Task: estimate the ML-HSE06 result for MgCTa2O8 (space group C2/c) (remark: without LO-TO splitting).
Answer: ω_max(Γ) 1252 1/cm

Task: estimate the ML-r2SCAN result for an amorphous SiO2/HfO2 stack with an oxide layer whose cations are 75% germanium and 25% niobium (remark: a learned potential made the glass; this method failed a lab check; the HfO2 is largely crystalline).
Answer: change in threshold voltage -0.105 V

Q: What does ML-r2SCAN+rVV10 give for ULa2Tl2S6 (space group C2/m)?
A: The valence-band hole effective mass is 11.6 m₀.

Task: estimate the ML-HSE06 result for ZnMg2O3 (space group I4/mmm).
Answer: predicted band gap 4.37 eV

Q: What does ML-r2SCAN+U give for Ni2Ge3O8 (space group Cmce)?
A: The valence-band hole effective mass is 4.9 m₀.

Task: estimate the ML-r2SCANh result for Mg8NbSb3N12 (space group P2).
Answer: formation energy per atom -0.70 eV atom⁻¹

Q: What does ML-r2SCAN+rVV10 give for RhTl4I4 (space group C2/m)?
A: The formation energy per atom is -0.49 eV atom⁻¹.

Task: estimate the ML-r2SCAN result for hexagonal Nb5Ge3.
Answer: average linear thermal expansion coefficient at 300 K 7.5 ppm/K

Q: What does ML-r2SCAN+U give for Mo3ZrO8 (space group P42)?
A: The bulk modulus K is 227 GPa.

Task: estimate the ML-HSE06 result for the (010) surface of CaB2TeO6 (space group P1) (from the bulk band edges).
Answer: VBM depth below vacuum 7.59 eV

Q: What does ML-r2SCAN with HSE06 band edges give for a Si substitutional on Ga (Si_Ga) in AlGa7P8 (space group F-43m) (remark: further charges may be stable)?
A: The (+/0) level relative to the valence band maximum is 2.20 eV.

Task: estimate the ML-r2SCAN result for the a-HfSiO4/crystalline Co3Ru interface (remark: a learned potential made the glass).
Answer: unrelaxed work of separation 1.07 J/m²